Provenance: each value below was estimated by a machine-learned model emulating the named method, and none was calculated or measured. Some random noise has been added.

Within ML-HSE, the binding energy (positive if they attract) (between neutral defects) for a nearest-neighbor Pd_Si–Sc_Si pair in 4H-SiC (P63mc) comes to 0.9 eV.
Based on ML-r²SCAN, the segregation energy (negative when the best interface site is more stable than a site inside the semiconductor) for a substitutional Ga atom at the interface of SiGe (001) with an overlayer of AuGa₂ (remark: an idealized interface) is estimated at -0.6 eV.
Modelling diplatinum silicide (ThH2 type) on silicon (110) with an interstitial Co atom at the interface (remark: an idealized interface) with ML-r²SCAN, one finds that the solute segregation energy (energy with the dopant at its preferred interface site less that with it in the semiconductor) is -1.0 eV.
Note on the platinum (111)/yttrium oxyfluoride (0001) (rhombohedral oxyfluoride structure) junction incorporating 6.9 atoms/nm² of B (remark: not checked against measurements): interfacial work of separation with ML-r²SCAN is about 0.4 J/m².
This section concerns the complex formed by Br on the N site and Ta in an interstitial position in zinc-blende boron nitride, whose complex binding energy (energy cost of separating the pair) for neutral defects in ML-HSE is about 0.6 eV.
The value we adopt for the ML-HSE pair binding energy for neutral defects (> 0 is attractive) of a defect pair of Na in an interstitial position and substitutional Zn on the Al site in wurtzite AlN is about 5.8 eV.
Turning to the As-La pair (As(C)–La(Si)) in zincblende silicon carbide, the ML-HSE binding energy (energy cost of separating the pair) for neutral defects amounts to 1.5 eV.
